Estimated by a model fitted to DFT

According to surrogate r2SCAN+rVV10, P-3m1 SrZn2As2(0001) on Fd-3m Ge(111) has a work of separation of 1.43 J/m^2.

At the surrogate r2SCAN+rVV10 level, a film of InI(001) on SrCaGe(101) shows a work of separation of 1.1 J/m^2.

According to surrogate r2SCAN+rVV10, a film of YB₆(110) on tetragonal HfO₂(100) (remark: this method failed a lab check: work of separation) has a work of separation of 1.57 J/m^2.

According to surrogate r2SCAN+rVV10, a film of SrBiO₃(10-1) on Ag₃PO₄(110) has a work of separation of 0.99 J/m^2.

At the surrogate r2SCAN+rVV10 level, a film of AuSn₄(010) on NaI(110) (remark: this method failed a lab check: work of separation) shows a work of separation of 0.29 J/m^2.

At the surrogate r2SCAN+rVV10 level, a film of VH₂(111) on LuRh₂(110) shows a work of separation of 3.06 J/m^2.

At the surrogate r2SCAN+rVV10 level, P4/mmm TiAl(110) on Pnma BiCuS2(001) (remark: this method failed a lab check: work of separation) shows a work of separation of 1.97 J/m^2.

According to surrogate r2SCAN+rVV10, a film of K(111) on bcc W(111) has a work of separation of 1.28 J/m^2.

According to surrogate r2SCAN+rVV10, Fm-3m Co2MnGe(100) on Pnma PbCl2(100) (remark: this method failed a lab check: work of separation) has a work of separation of 1.04 J/m^2.

According to surrogate r2SCAN+rVV10, a film of ScRh₃(100) on Fe₃Si(100) has a work of separation of 6.17 J/m^2.

At the surrogate r2SCAN+rVV10 level, a film of ZrPtGe(100) on LuPd(100) shows a work of separation of 3.61 J/m^2.

According to surrogate r2SCAN+rVV10, a film of Ac(100) on LuS(100) has a work of separation of 1.1 J/m^2.

At the surrogate r2SCAN+rVV10 level, a Pb(111) coating on Pt-terminated PtCoO₂(0001) (remark: this method has passed no lab check, and failed one on pairs that react) shows a work of separation of 3.54 J/m^2.

At the surrogate r2SCAN+rVV10 level, a film of Nb(110) on V₃Sb(111) shows a work of separation of 4.12 J/m^2.

According to surrogate r2SCAN+rVV10, Pm-3m ScAl3(111) on Fm-3m NaBr(100) (remark: this method failed a lab check: work of separation) has a work of separation of 0.32 J/m^2.

According to surrogate r2SCAN+rVV10, a film of Ta₄AlC₃(0001) on Ta₅B₆(010) has a work of separation of 6.14 J/m^2.